| formula | method | remark | result |
|---|---|---|---|
| Al0.1875Ga0.8125As/In0.625Ga0.375As on InP(110) | ML-HSE06 + SOC | this method failed a lab check | conduction band discontinuity ΔEc (positive if higher in In0.625Ga0.375As) -0.2 eV |
| junction between In0.0625Al0.9375As0.6875P0.3125 and InP0.0625As0.9375, (110) orientation, at the in-plane lattice constant of Ge | ML-HSE06 + SOC | this method failed a lab check | conduction band discontinuity ΔEc (positive if higher in InAs0.9375P0.0625) -0.6 eV |
| junction between Al0.75Ga0.25As0.0625Sb0.9375 and InSb0.1875As0.8125, (110) orientation, at the in-plane lattice constant of InAs | ML-HSE06 + SOC | this method failed a lab check | conduction band discontinuity ΔEc (positive if higher in InAs0.8125Sb0.1875) -1.3 eV |
| junction between Al0.75Ga0.25As0.25Sb0.75 and Al0.5625In0.4375Sb, (001) orientation, at the in-plane lattice constant of GaSb | ML-HSE06 + SOC | this method failed a lab check | conduction band discontinuity ΔEc (positive if higher in In0.4375Al0.5625Sb) 0.1 eV |
| junction between Al0.0625Ga0.9375As0.5Sb0.5 and Ga0.125In0.875P, (001) orientation, at the in-plane lattice constant of GaSb | ML-HSE06 + SOC | this method failed a lab check | conduction band discontinuity ΔEc (positive if higher in In0.875Ga0.125P) 0.0 eV |
| junction between AlSb0.0625As0.9375 and AlSb0.6875As0.3125, (001) orientation, at the in-plane lattice constant of In0.375Al0.625P | ML-HSE06 + SOC | this method failed a lab check | conduction band discontinuity ΔEc (positive if higher in AlAs0.3125Sb0.6875) -0.1 eV |
| junction between Ga0.8125Al0.1875As and InP, (001) orientation, at the in-plane lattice constant of InP | ML-HSE06 + SOC | this method failed a lab check | conduction band discontinuity ΔEc (positive if higher in InP) -0.1 eV |
| junction between In0.8125Ga0.1875As0.4375P0.5625 and InP, (001) orientation, at the in-plane lattice constant of GaSb | ML-HSE06 + SOC | this method failed a lab check | conduction band discontinuity ΔEc (positive if higher in InP) 0.2 eV |
| junction between Ga0.1875Al0.8125P and Ga0.75In0.25P, (001) orientation, at the in-plane lattice constant of AlAs0.375P0.625 | ML-HSE06 + SOC | this method failed a lab check | conduction band discontinuity ΔEc (positive if higher in In0.25Ga0.75P) 0.5 eV |
| junction between Zn0.4375Mg0.5625S0.875Se0.125 and Ge, (001) orientation, at the in-plane lattice constant of Si0.25Ge0.75 | ML-HSE06 + SOC | this method failed a lab check | conduction band discontinuity ΔEc (positive if higher in Ge) -0.2 eV |
| junction between Ge0.25Si0.75 and Ga0.5625Al0.4375As, (110) orientation, at the in-plane lattice constant of Ge | ML-HSE06 + SOC | this method failed a lab check | conduction band discontinuity ΔEc (positive if higher in Al0.4375Ga0.5625As) 0.6 eV |
| junction between In0.3125Al0.1875Ga0.5P and ZnO, (0001) orientation, at the in-plane lattice constant of ZnO | ML-HSE06 + SOC | this method failed a lab check | conduction band discontinuity ΔEc (positive if higher in ZnO) -0.6 eV |
| junction between CdTe0.5Se0.5 and In0.625Al0.375As0.125Sb0.875, (001) orientation, at the in-plane lattice constant of MgTe | ML-HSE06 + SOC | this method failed a lab check | conduction band discontinuity ΔEc (positive if higher in In0.625Al0.375As0.125Sb0.875) 0.3 eV |
| junction between InAs and In0.6875Al0.3125As0.8125Sb0.1875, (110) orientation, at the in-plane lattice constant of InSb | ML-HSE06 + SOC | this method failed a lab check | conduction band discontinuity ΔEc (positive if higher in In0.6875Al0.3125As0.8125Sb0.1875) 0.3 eV |
| junction between Ga0.9375Al0.0625P and Ga0.125Al0.875As, (001) orientation, at the in-plane lattice constant of GaAs | ML-HSE06 + SOC | this method failed a lab check | conduction band discontinuity ΔEc (positive if higher in Al0.875Ga0.125As) 0.2 eV |
| junction between GaP0.0625As0.9375 and In0.1875Ga0.8125As0.625P0.375, (110) orientation, at the in-plane lattice constant of GaAs | ML-HSE06 + SOC | this method failed a lab check | conduction band discontinuity ΔEc (positive if higher in In0.1875Ga0.8125As0.625P0.375) 0.0 eV |
| junction between Sn0.03125Si0.96875 and Ge0.9375Si0.0625, (001) orientation, at the in-plane lattice constant of Si | ML-HSE06 + SOC | this method failed a lab check | conduction band discontinuity ΔEc (positive if higher in Si0.0625Ge0.9375) 0.4 eV |
| junction between In0.4375Ga0.5625As0.5625P0.4375 and Al0.625In0.375As, (001) orientation, at the in-plane lattice constant of GaSb | ML-HSE06 + SOC | this method failed a lab check | conduction band discontinuity ΔEc (positive if higher in In0.375Al0.625As) 0.5 eV |
| In0.25Al0.3125Ga0.4375N/ZnO on ZnO(0001) | ML-HSE06 + SOC | this method failed a lab check | conduction band discontinuity ΔEc (positive if higher in ZnO) -0.1 eV |
| CdSe/MgSe0.875Te0.125 on ZnTe(001) | ML-HSE06 + SOC | this method failed a lab check | conduction band discontinuity ΔEc (positive if higher in MgSe0.875Te0.125) 1.3 eV |
| junction between Ga0.6875In0.3125As and Al0.875Ga0.125As0.625Sb0.375, (001) orientation, at the in-plane lattice constant of InP | ML-HSE06 + SOC | this method failed a lab check | conduction band discontinuity ΔEc (positive if higher in Al0.875Ga0.125As0.625Sb0.375) 0.8 eV |
| junction between In0.1875Al0.6875Ga0.125P and GaP, (001) orientation, at the in-plane lattice constant of Al0.5Ga0.5P | ML-HSE06 + SOC | this method failed a lab check | conduction band discontinuity ΔEc (positive if higher in GaP) 0.4 eV |
| junction between In0.375Ga0.625As0.0625Sb0.9375 and Ga0.0625Al0.9375As, (001) orientation, at the in-plane lattice constant of GaSb | ML-HSE06 + SOC | this method failed a lab check | conduction band discontinuity ΔEc (positive if higher in Al0.9375Ga0.0625As) 0.0 eV |
| InAs/In0.4375Al0.375Ga0.1875As0.75Sb0.25 on GaAs(001) | ML-HSE06 + SOC | this method failed a lab check | conduction band discontinuity ΔEc (positive if higher in In0.4375Al0.375Ga0.1875As0.75Sb0.25) 0.7 eV |
| junction between In0.4375Al0.5625As0.9375P0.0625 and Cd0.6875Mg0.3125S0.9375Te0.0625, (110) orientation, at the in-plane lattice constant of GaAs | ML-HSE06 + SOC | this method failed a lab check | conduction band discontinuity ΔEc (positive if higher in Cd0.6875Mg0.3125S0.9375Te0.0625) -0.4 eV |
| junction between CdS and InP0.75As0.25, (001) orientation, at the in-plane lattice constant of InAs0.625P0.375 | ML-HSE06 + SOC | this method failed a lab check | conduction band discontinuity ΔEc (positive if higher in InAs0.25P0.75) 0.0 eV |
| junction between Zn0.5625Cd0.4375S0.4375Se0.5625 and Zn0.4375Hg0.5625Se, (110) orientation, at the in-plane lattice constant of InP | ML-HSE06 + SOC | this method failed a lab check | conduction band discontinuity ΔEc (positive if higher in Hg0.5625Zn0.4375Se) -0.7 eV |
| Al0.6875Ga0.3125As/In0.9375Ga0.0625P on GaAs(001) | ML-HSE06 + SOC | this method failed a lab check | conduction band discontinuity ΔEc (positive if higher in In0.9375Ga0.0625P) -0.5 eV |
| junction between ZnS0.1875Se0.8125 and Al0.1875Ga0.8125As0.625P0.375, (110) orientation, at the in-plane lattice constant of Ge | ML-HSE06 + SOC | this method failed a lab check | conduction band discontinuity ΔEc (positive if higher in Al0.1875Ga0.8125As0.625P0.375) 0.2 eV |
| junction between InP0.875As0.125 and In0.125Al0.75Ga0.125As0.625P0.375, (001) orientation, at the in-plane lattice constant of GaSb | ML-HSE06 + SOC | this method failed a lab check | conduction band discontinuity ΔEc (positive if higher in In0.125Al0.75Ga0.125As0.625P0.375) 0.4 eV |
| junction between Cd0.8125Zn0.1875Te and Zn0.5Cd0.3125Mg0.1875Te, (001) orientation, at the in-plane lattice constant of CdTe | ML-HSE06 + SOC | this method failed a lab check | conduction band discontinuity ΔEc (positive if higher in Zn0.5Cd0.3125Mg0.1875Te) 0.3 eV |
| InAs0.1875P0.8125/In0.3125Al0.6875As0.5625Sb0.4375 on InAs(001) | ML-HSE06 + SOC | this method failed a lab check | conduction band discontinuity ΔEc (positive if higher in In0.3125Al0.6875As0.5625Sb0.4375) 0.7 eV |